Surrogate-model predictions

With ML-estimated r2SCAN+rVV10, we obtain for Ce(001)/baddeleyite-type ZrO2(001) (remark: this method failed a lab check: a work of adhesion's change between two substrates) a work of separation W_sep of 2.09 J/m2.
With ML-estimated r2SCAN+rVV10, we obtain for Im-3m V(100) on I4/mmm Rb2HgO2(001) (remark: this method failed a lab check: work of separation) a work of separation W_sep of 0.28 J/m2.
With ML-estimated r2SCAN+rVV10, we obtain for the orthorhombic TiGe2(111)/trigonal Ti2O(10-10) interface a work of separation W_sep of 3.75 J/m2.
Calculations on I4/m Ba2CaWO6(112) on Pm-3m Ca3PN(110) with ML-estimated r2SCAN+rVV10 yield a work of separation W_sep of 1 J/m2.
With ML-estimated r2SCAN+rVV10, we obtain for the tetragonal Hf2Ge(112)/hexagonal Ti3SiC2(0001) interface a work of separation W_sep of 4.36 J/m2.
Calculations on the cubic CdTe(110)/monoclinic PrCuS2(001) interface with ML-estimated r2SCAN+rVV10 yield a work of separation W_sep of 0.45 J/m2.
With ML-estimated r2SCAN+rVV10, we obtain for Al(001)/YTaO4(−111) (remark: this method failed a lab check: a work of adhesion's change between two substrates) a work of separation W_sep of 0.82 J/m2.
Calculations on the monoclinic HfS3(001)/triclinic HfZrO4(001) [baddeleyite (001)] interface with ML-estimated r2SCAN+rVV10 yield a work of separation W_sep of 0.32 J/m2.